{"formula": "Na3Sc3ZrSe8", "sg": "R-3m", "case": "(0001) face, from the bulk band edges", "xc": "ML-HSE06", "ionization energy [eV]": 3.39}
{"formula": "BaIn2Se2S2", "sg": "P21/m", "case": "(10-2) face, from the bulk band edges", "xc": "ML-r2SCAN+rVV10", "ionization energy [eV]": 5.89}
{"formula": "PbBe4HfO7", "sg": "P312", "case": "(2-1-12) face, from the bulk band edges", "xc": "ML-r2SCAN+U", "ionization energy [eV]": 6.19}
{"formula": "SrTiO3", "sg": "P4mm", "case": "(110) surface, from the bulk band edges", "xc": "ML-r2SCAN", "ionization energy [eV]": 6.39}
{"formula": "Bi2BeO6", "sg": "P42/mnm", "case": "(201) face, from the bulk band edges", "xc": "ML-r2SCAN", "ionization energy [eV]": 7.24}
{"formula": "Cu3(PO4)2", "sg": "P21/c", "case": "(21-1) face, from the bulk band edges", "xc": "ML-r2SCAN", "ionization energy [eV]": 6.95}
{"formula": "PSb2O5", "sg": "Pnma", "case": "(011) face, from the bulk band edges", "xc": "ML-HSE06", "ionization energy [eV]": 6.56}
{"formula": "NiSb2S2O4F12", "sg": "P-1", "case": "(001) face, from the bulk band edges", "xc": "ML-r2SCAN+U+rVV10", "ionization energy [eV]": 8.94}
{"formula": "Ag2HfF8", "sg": "P-3m1", "case": "(10-16) face, from the bulk band edges", "xc": "ML-HSE06", "ionization energy [eV]": 9.45}
{"formula": "BaLaNbO5", "sg": "Pna21", "case": "(010) surface, from the bulk band edges", "xc": "ML-HSE06", "ionization energy [eV]": 5.95}
{"formula": "SnBrF", "sg": "P212121", "case": "(012) face, from the bulk band edges", "xc": "ML-HSE06", "ionization energy [eV]": 6.59}
{"formula": "Sr9AgGe2AsP8", "sg": "Pm", "case": "(210) face, from the bulk band edges", "xc": "ML-r2SCAN", "ionization energy [eV]": 3.33}
{"formula": "ZnCrO4", "sg": "Cmcm", "case": "(112) face, from the bulk band edges", "xc": "ML-r2SCAN+U", "ionization energy [eV]": 8.08}
{"formula": "NaMoO4", "sg": "Cmmm", "case": "(010) surface, from the bulk band edges", "xc": "ML-r2SCAN+U", "ionization energy [eV]": 7.11}
{"formula": "Li8As2Te", "sg": "R-3m", "case": "(01-12) face, from the bulk band edges", "xc": "ML-HSE06", "ionization energy [eV]": 3.53}
{"formula": "HoHSe", "sg": "P-6m2", "case": "(0001) face, from the bulk band edges", "xc": "ML-HSE06", "remark": "4f levels left out", "ionization energy [eV]": 6.42}
{"formula": "SrCdO2", "sg": "R-3m", "case": "(10-17) face, from the bulk band edges", "xc": "ML-r2SCAN", "ionization energy [eV]": 4.32}
{"formula": "KGe2N3", "sg": "Cmc21", "case": "(010) face, from the bulk band edges", "xc": "ML-r2SCAN", "ionization energy [eV]": 4.18}
{"formula": "ordered ZnSnAs0.5P1.5", "sg": "C2", "case": "(001) face, from the bulk band edges", "xc": "ML-HSE06", "ionization energy [eV]": 4.92}
{"formula": "RaTiO3", "sg": "Pm-3m", "case": "(211) face, from the bulk band edges", "xc": "ML-r2SCAN", "ionization energy [eV]": 5.83}
{"formula": "Y6BO6N3", "sg": "Cmcm", "case": "(100) face, from the bulk band edges", "xc": "ML-HSE06", "ionization energy [eV]": 4.42}
{"formula": "K2Sc2ZrTe6", "sg": "C2/m", "case": "(510) face, from the bulk band edges", "xc": "ML-HSE06", "ionization energy [eV]": 4.69}
{"formula": "Ba2ZnP2", "sg": "Ibam", "case": "(101) surface, from the bulk band edges", "xc": "ML-HSE06", "ionization energy [eV]": 3.36}
{"formula": "In2SiTe", "sg": "I-42d", "case": "(001) face, from the bulk band edges", "xc": "ML-r2SCAN+rVV10", "ionization energy [eV]": 4.67}